Surrogate-model predictions for real and hypothetical materials (not calculations):

## orthorhombic Ca4MgSi2N6 (Fddd, no. 70), Eu substitutional on Ca, at the defect's most favorable μ limit
ML-r²SCAN with HSE06 band edges results
remark: further charges may be stable
defect formation energy with E_F halfway between the VBM and CBM: 0.2 eV

## trigonal BiIF2 (P3m1, no. 156), F vacancy, at the defect's most favorable μ limit
ML-r²SCAN with HSE06 band edges results
remark: further charges may be stable
defect formation energy with E_F halfway between the VBM and CBM: 0.3 eV

## tetragonal ordered BeSn0.5Si0.5As2 (I-4, no. 82), Al substitutional on Si, at the defect's most favorable μ limit
ML-r²SCAN with HSE06 band edges results
remark: further charges may be stable
defect formation energy with E_F halfway between the VBM and CBM: -0.2 eV

## CdSe (F-43m), N on Se's site, in the growth that favours it most
ML-r²SCAN+rVV10 with HSE06 band edges results
remark: further charges may be stable
defect formation energy with E_F halfway between the VBM and CBM: 3.1 eV

## Bi3Al5O12 (Ia-3d), interstitial Li
an ML model of the study of a defect (r²SCAN, against HSE06's band edges) results
remark: further charges may be stable
ΔE_f of the defect at midgap under optimal growth conditions for its formation: 2.5 eV

## orthorhombic pentasodium aluminate (Na5AlO4) (Pmmn, no. 59), O self-interstitial
an ML model of the study of a defect (r²SCAN, against HSE06's band edges) results
remark: further charges may be stable
ΔE_f of the defect at midgap under optimal growth conditions for its formation: 1.5 eV

## tetragonal ordered ZnSe0.2S0.8 (I-4m2, no. 119), Al substitutional on Se, at the defect's most favorable μ limit
ML-r²SCAN with HSE06 band edges results
remark: further charges may be stable
defect formation energy with E_F halfway between the VBM and CBM: 2.7 eV

## monoclinic Li5US5 (C2/m, no. 12), Li-on-S antisite defect, at the defect's most favorable μ limit
ML-r²SCAN+rVV10 with HSE06 band edges results
remark: further charges may be stable
defect formation energy with E_F halfway between the VBM and CBM: 1.3 eV

## monoclinic SrSb2Te4 (P21/m, no. 11), Te self-interstitial, at the defect's most favorable μ limit
ML-r²SCAN+rVV10 with HSE06 band edges results
remark: further charges may be stable
defect formation energy with E_F halfway between the VBM and CBM: 1.2 eV

## trigonal BaBi2O6 (P-31m, no. 162), Nd substitutional on Bi
an ML model of the study of a defect (r²SCAN, against HSE06's band edges) results
remark: further charges may be stable
ΔE_f of the defect at midgap under optimal growth conditions for its formation: 3.3 eV

## cubic zinc aluminate (ZnAl2O4) (Fd-3m, no. 227), vanadium substitutional on Zn, at the defect's most favorable μ limit
ML-r²SCAN with HSE06 band edges results
remark: further charges may be stable
defect formation energy with E_F halfway between the VBM and CBM: 0.2 eV

## Ca2NH (Pnma), interstitial H, in the growth that favours it most
ML-r²SCAN with HSE06 band edges results
remark: further charges may be stable
defect formation energy with E_F halfway between the VBM and CBM: 0.3 eV

## monoclinic YSc3O6 (P21/m, no. 11), H at an interstitial site
an ML model of the study of a defect (r²SCAN, against HSE06's band edges) results
remark: further charges may be stable
ΔE_f of the defect at midgap under optimal growth conditions for its formation: 0.5 eV

## rhombohedral HgGa4Sb4Te (R3m, no. 160), H at an interstitial site
an ML model of the study of a defect (r²SCAN, against HSE06's band edges) results
remark: further charges may be stable
ΔE_f of the defect at midgap under optimal growth conditions for its formation: 1.6 eV

## GaSe2 (P1), F on Se's site, in the growth that favours it most
ML-r²SCAN+rVV10 with HSE06 band edges results
remark: further charges may be stable
defect formation energy with E_F halfway between the VBM and CBM: 1.0 eV

## TbPO4 (I41/amd), interstitial Na, in the growth that favours it most
ML-r²SCAN with HSE06 band edges results
remark: further charges may be stable
defect formation energy with E_F halfway between the VBM and CBM: 1.8 eV

## triclinic K10MoPb2SO12 (P-1, no. 2), H at an interstitial site
an ML model of the study of a defect (r²SCAN, against HSE06's band edges) results
remark: further charges may be stable
ΔE_f of the defect at midgap under optimal growth conditions for its formation: 0.4 eV

## tetragonal Cu2BeSiSe4 (I-42m, no. 121), P substitutional on Si, at the defect's most favorable μ limit
ML-r²SCAN with HSE06 band edges results
remark: further charges may be stable
defect formation energy with E_F halfway between the VBM and CBM: 2.1 eV

## Ca5Ga6O14 (Cmc21), Au on Ga's site
an ML model of the study of a defect (r²SCAN, against HSE06's band edges) results
remark: further charges may be stable
ΔE_f of the defect at midgap under optimal growth conditions for its formation: 2.7 eV

## cubic ordered Mg0.75Hg0.25Se (P-43m, no. 215), As substitutional on Se, at the defect's most favorable μ limit
ML-r²SCAN+rVV10 with HSE06 band edges results
remark: further charges may be stable
defect formation energy with E_F halfway between the VBM and CBM: 2.1 eV

## Ga15Co4CuGe7Se15 (Pm), N on Se's site, in the growth that favours it most
ML-r²SCAN+rVV10 with HSE06 band edges results
remark: further charges may be stable
defect formation energy with E_F halfway between the VBM and CBM: 2.0 eV

## monoclinic PdSiSe3 (C2/m, no. 12), H at an interstitial site
an ML model of the study of a defect (r²SCAN+rVV10, against HSE06's band edges) results
remark: further charges may be stable
ΔE_f of the defect at midgap under optimal growth conditions for its formation: 1.3 eV

## Ca2SeS (Pmmn), Se on Ca's site, in the growth that favours it most
ML-r²SCAN+rVV10 with HSE06 band edges results
remark: further charges may be stable
defect formation energy with E_F halfway between the VBM and CBM: 2.1 eV

## monoclinic calcium metasilicate (CaSiO3) (P21/c, no. 14), P substitutional on Si, at the defect's most favorable μ limit
ML-r²SCAN with HSE06 band edges results
remark: further charges may be stable
defect formation energy with E_F halfway between the VBM and CBM: 0.1 eV